Machine-learning estimates, not calculations

Ti₂GaN(0001) grown on FeRh(110) | ML-estimated r2SCAN+rVV10 | work of interfacial separation 4.59 J m⁻²
PdSb₂(100) grown on AuBr(001) | ML-estimated r2SCAN+rVV10 (remark: this method failed a lab check: work of separation) | work of interfacial separation 0.31 J m⁻²